Task: estimate the ML-DFT-r2SCAN result for the (131) surface plane of Sr<sub>8</sub>PdAu<sub>2</sub> (C2/m, #12).
Answer: surface energy per unit area 0.4 J/m^2